Surrogate-model predictions for known or invented materials (not first-principles results):

MgPt3(SeTe4)6 (space group R3), for T = 300 K / ML-DFT-r2SCAN / lattice thermal diffusivity 0.55 mm²/s
NiWO4 (space group I41/a), at 300 K / ML-DFT-r2SCAN / lattice thermal diffusivity 1.93 mm²/s
La2Cd2Te5 (space group P-3m1), for T = 300 K / ML-r²SCAN+rVV10 / lattice thermal diffusivity 1.03 mm²/s
Cu3AuTiTe4 (space group P-43m), for T = 300 K / ML-DFT-r2SCAN / lattice thermal diffusivity 1.17 mm²/s
Zn3Sn3Sb4AsP (space group Cc), for T = 300 K / ML-r²SCAN+rVV10 / lattice thermal diffusivity 6.3 mm²/s
Ni2HfO4 (space group Fd-3m), for T = 300 K / ML-r²SCAN+U / lattice thermal diffusivity 6.4 mm²/s
NaY2CuS4 (space group Cmcm), for T = 300 K / ML-DFT-r2SCAN / lattice thermal diffusivity 1.39 mm²/s
cadmium pyrophosphate (Cd2P2O7) (space group C2/m), for T = 300 K / ML-DFT-r2SCAN / lattice thermal diffusivity 1.20 mm²/s